Values estimated by a neural network for possibly hypothetical materials (not calculations).

## Nb3Pb/AlGaN2(0001) Schottky contact
ML-r2SCAN results
energy per unit interface area: 0.62 J/m2

## NiTe2/PbI2 monolayer
ML-r²SCAN+rVV10 with HSE06 band edges results
remark: this method failed a lab check
electron injection barrier: 0.36 eV

## KLaO2 (space group P63/mmc, hexagonal), substitutional Cu impurity at the La site (Cu_La)
ML-HSE06 results
remark: further charges may be stable
acceptor level (0/−) above Ev: 1.53 eV

## rhodium containing dissolved nitrogen at 900 kelvin
ML-r2SCAN results
grain-boundary segregation free energy ΔG_seg: -0.84 eV